Machine-learning estimates for real and hypothetical materials (not first-principles results)

When monoclinic Ba2Mn(AsO4)2 (P2_1/c, #14) (evaluated at temperature T = 300 K) is calculated with ML-r2SCAN+U+rVV10, the heat capacity at constant volume (Cv) is 2.0 MJ/(m³ K). When a (110) slab of orthorhombic Na2SiBi (Pbcm, #57) is calculated with ML-r2SCAN+rVV10, the average surface stress (fxx + fyy)/2 (positive in tension) is 0.2 N/m.